| compound | symmetry | functional | lattice vibrational free energy at 200 K [meV/atom] |
|---|---|---|---|
| SrMg2MoN4 | Pmn21 | ML-DFT (r2SCAN) | 61 |
| Zr2O3(CO3) | C2/m, #12 | ML-r2SCAN+rVV10 | 82 |
| SrSeO4 | I4_1/a, #88 | ML-DFT (r2SCAN) | 56 |
| CaB2PdO6 | R3, #146 | ML-DFT (r2SCAN) | 92 |
| ordered Mg0.5Zn0.5SiAs2 | I-4, #82 | ML-DFT (r2SCAN) | 22 |
| ordered Ba0.2Sr0.05Ca0.75 | P4/mmm, #123 | ML-DFT (r2SCAN) | -24 |
| NiRuAs | P4/nmm, #129 | ML-DFT (r2SCAN) | 16 |
| Ba3ZnSnWO9 | Ibca, #73 | ML-DFT (r2SCAN) | 39 |